Machine-learning estimates, not calculations

crystal & symmetry & system & method & remark & transition level for -1/-2 relative to the VBM [eV] \\
\hline
HfO2 & Pca21 & first-neighbour pair formed by In occupying one Hf site and F at an interstitial site & estimated HSE06 & shallow levels aren't counted & 1.48 \\